Calculated results with some random noise added

polar orthorhombic hafnium oxide, vanadium diffusing interstitially, q=+2, unpaired electrons: 3 by approximate DFT-r2SCAN (remark: r2SCAN's barrier changed by +0.32 eV from the smaller supercell to the larger, so it may not be converged in the cell's size) -> migration barrier along [0 0 1] 2.94 eV
w-AlN, complex of a vacancy on the Al sublattice and a vacancy left by a missing N atom at nearest-neighbour separation by approximate HSE06 (remark: v_Al can rearrange into a lower defect) -> reaction energy gain for v_Al(0) + v_N(+1) → v_Al–v_N(+1) 3 eV
ZnO (P63mc), migration of interstitial Pd, wurtzite, charge 0 by approximate r2SCAN -> migration barrier (in all three dimensions) 0.58 eV
HfSiO4 (I41/amd), Ti substituting for Hf paired with N substituting for O at nearest-neighbour distance by approximate HSE06 -> pair binding energy for a Fermi level at the conduction band's bottom -1.27 eV
3C-SiC, B on the Si site next to substitutional B on the Si sublattice by approximate HSE06 -> pair binding energy at total charge 0 0.76 eV
zinc-blende GaAs, nearest-neighbour configuration of one Si atom in place of a host As atom and substitutional Cu on the Ga site by approximate HSE06 (remark: Cu_Ga–Si_As can rearrange into a lower defect) -> neutral complex dissociation energy 0.44 eV
diamond cubic Si (Fd-3m), Ga_Si-Ga_Si pair by approximate HSE06 -> binding energy (positive if they attract) (Ga_Si(-1) + Ga_Si(-1) → Ga_Si–Ga_Si(-2)) -1.06 eV
Hf0.5Zr0.5O2 in hafnia's polar orthorhombic form, with Hf and Zr in alternate (001) planes, La-on-Zr substitution adjacent to the Y_Zr substitutional defect by approximate HSE06 (remark: the host may rearrange around La_Zr–Y_Zr(+1); the host may rearrange around La_Zr(+1)) -> binding energy (positive if they attract) (La_Zr(+1) + Y_Zr(0) → La_Zr–Y_Zr(+1)) 0.67 eV
BN (F-43m), Mo_int with charge +2, zinc-blende by approximate HSE06 -> energy barrier for diffusion (excluding formation) (in all three dimensions) 2.22 eV
cubic CaF2, Y_Ca-H_i complex by approximate HSE06 (remark: the host may rearrange around Y_Ca–H_i(-1)) -> position of the 0/-1 level above the VBM 9.12 eV
corundum (Al2O3), La_Al-Si_Al complex by approximate HSE06 -> thermodynamic charge transition level (+1/-1) from the valence band 7.14 eV
tetragonal rutile SnO2, vacancy left by a missing Sn atom directly beside a vacancy left by a missing O atom by approximate HSE06 (remark: v_O–v_Sn can rearrange into a lower defect; v_Sn can rearrange into a lower defect) -> reaction energy gain for v_O(+2) + v_Sn(-3) → v_O–v_Sn(-1) 4.18 eV
MgO (Fm-3m), O-site F with an adjacent O vacancy, q = +1, rock-salt by approximate HSE06 (remark: At the highest saddle the closed shell isn't the lowest electronic state) -> migration enthalpy (in all three dimensions) 4.6 eV
GaN (P63mc), aluminum migration by the interstitial mechanism, wurtzite, charge +1 by approximate HSE06 -> migration barrier (within the (0 0 1) plane) 1.25 eV
C (Fd-3m), P on C's site next to Sn on C's site by approximate HSE06 (remark: P_C–Sn_C(-1) may not be converged) -> transition level above valence band (+1/-1) 3.7 eV
BAs (F-43m), migration of interstitial beryllium, zinc-blende, charge +2 by approximate r2SCAN -> activation energy for migration (in all three dimensions) 0.76 eV
monoclinic ZrO2, nearest-neighbor pair of an O vacancy and Ta at a Zr site by approximate HSE06 -> binding energy (positive if they attract) (Ta_Zr(+1) + v_O(0) → Ta_Zr–v_O(+1)) 0.38 eV
cubic Y2O3 (Ia-3), Ge on Y's site next to a vacancy of Y by approximate HSE06 (remark: Ge_Y–v_Y(+2) can rearrange into a lower defect; the host may rearrange around Ge_Y–v_Y(+2); a lower state of Ge_Y–v_Y(+2) may be missing; the host may rearrange around Ge_Y–v_Y(+1)) -> thermodynamic +2/+1 level above the valence band 1.09 eV
zinc-blende GaSb, diffusing Pt interstitials carrying total charge 0 by approximate r2SCAN -> activation energy for migration (in all three dimensions) 0.15 eV
3C-GaP, substitutional Si on the Ga site next to the Ga monovacancy by approximate HSE06 (remark: Si_Ga–v_Ga can rearrange into a lower defect; v_Ga can rearrange into a lower defect) -> binding energy (attraction positive) for Si_Ga(+1) + v_Ga(-2) → Si_Ga–v_Ga(-1) 0.83 eV
bixbyite In2O3, nearest-neighbor pair of F on the O site and C replacing an O atom by approximate HSE06 (remark: the host may rearrange around C_O–F_O(+5); C_O–F_O(+5) may not be converged) -> transition level for +5/+3 relative to the VBM 2.21 eV
hexagonal La2O3 (P-3m1), Zr_La substitutional defect immediately neighbouring one Sr atom in place of a host La atom by approximate HSE06 (remark: the host may rearrange around Sr_La–Zr_La(-1)) -> (0/-1) level measured from the valence band maximum 4.71 eV